Surrogate-model predictions

Q: What does ML-estimated r²SCAN+rVV10 give for I4/mcm Ta2Ni(110) on P63/mmc Sm(0001)?
A: The work of separation is 3.57 J/m2.

Task: estimate the ML-estimated r²SCAN+rVV10 result for P21/c La2Si2O7(011) on I4/mmm BaO2(001).
Answer: work of separation 0.74 J/m2

Task: estimate the ML-estimated r²SCAN+rVV10 result for C2/c Cu₆Sn₅(100) deposited on Fm3̄m Rb₂SnCl₆(110) (remark: this method failed a lab check: work of separation).
Answer: work of separation 0.43 J/m2

Q: What does ML-estimated r²SCAN+rVV10 give for P6₃/mmc WB₂(0001) deposited on Immm Sr₂PdO₃(001) (remark: this method failed a lab check: work of separation)?
A: The work of separation is 1.7 J/m2.

Q: What does ML-estimated r²SCAN+rVV10 give for C2/m Ni₃Sn₄(001) deposited on R3̄c LaCuO₃(011̄2)?
A: The work of separation is 2.92 J/m2.

Task: estimate the ML-estimated r²SCAN+rVV10 result for I-42d MgSiAs2(110) on P63mc BeO(10-10).
Answer: work of separation 0.98 J/m2

Q: What does ML-estimated r²SCAN+rVV10 give for P6₃/mmc Hf₃Al₃C₅(0001) deposited on Fm3̄m Pt(110)?
A: The work of separation is 4.86 J/m2.

Task: estimate the ML-estimated r²SCAN+rVV10 result for P4₂/mnm CrO₂(101) deposited on P6₃/mmc Ta₃AlC₂(0001).
Answer: work of separation 4.11 J/m2

Task: estimate the ML-estimated r²SCAN+rVV10 result for I4̄2m Cu₂ZnSiTe₄(001) deposited on Pna2₁ BiInO₃(110).
Answer: work of separation 0.67 J/m2

Task: estimate the ML-estimated r²SCAN+rVV10 result for P-3m1 Sm2O2S(0001) on F-43m GaP(111)B.
Answer: work of separation 0.89 J/m2

Task: estimate the ML-estimated r²SCAN+rVV10 result for Pm3̄m ThRh₃(110) deposited on P6₃/mcm Zr₅Si₃(101̄0).
Answer: work of separation 5.41 J/m2

Q: What does ML-estimated r²SCAN+rVV10 give for Pm3̄m Ca₃SnO(100) deposited on Fm3̄m TbN(100)?
A: The work of separation is 1.01 J/m2.